Note: every value here is a machine-learned estimate of the named method's result; none was calculated or measured. Some random noise has been added.

According to surrogate HSE06 hybrid DFT, the Eb for neutral defects (positive if bound) for a B_i-Cl_i pair in quartz-type germania equals 5.29 eV.
The surrogate HSE06 hybrid DFT number for the complex binding energy (positive means attraction) for neutral pair from neutral constituents of the Se_O–Pd_i complex in B1 magnesia is 0.8 eV.
For a vacancy of Si next to In on Si's site in 3C-SiC (F-43m), surrogate HSE06 hybrid DFT gives the binding energy (positive if they attract) (between neutral defects) as about 0.3 eV.
The entry for As on O's site next to interstitial Fe in rutile GeO2 (P42/mnm) records the surrogate HSE06 hybrid DFT binding energy for neutral defects (isolated defects minus complex) as 2.33 eV.
Modelling the C–Bi complex (CHf–BiO) in zircon-type HfSiO₄ with surrogate HSE06 hybrid DFT, one finds that the binding energy Eb (> 0 is attractive) for neutral defects is 5.8 eV.
In the case of the Ca_Ga–Fe_i center in beta-gallium sesquioxide, the binding energy (positive if they attract) (between neutral defects) from surrogate HSE06 hybrid DFT is 3.6 eV.
Property: association energy (neutral pair from neutral constituents, energy cost of separating the pair); system: Cl on As's site next to F on As's site in cubic BAs (F-43m); surrogate HSE06 hybrid DFT value: 1.5 eV.
